Q: What does ML-r2SCAN+rVV10 give for a-B0.287C0.713:H (6 at.% H, 2.732 g/cm3) (remark: a learned potential made the glass)?
A: The formation energy E_f is 0.5 eV per atom.

Q: What does ML-r2SCAN+rVV10 give for a-In22Al15.6Ga2.4O60 (remark: a learned potential made the glass)?
A: The formation energy E_f is -2.3 eV per atom.

Task: estimate the ML-r2SCAN+rVV10 result for amorphous Te68Bi24Fe8 oxide (remark: a learned potential made the glass).
Answer: formation energy E_f -1.2 eV per atom

Q: What does ML-r2SCAN+rVV10 give for amorphous Ta45Mg33Ge22 oxide (remark: a learned potential made the glass)?
A: The formation energy E_f is -2.8 eV per atom.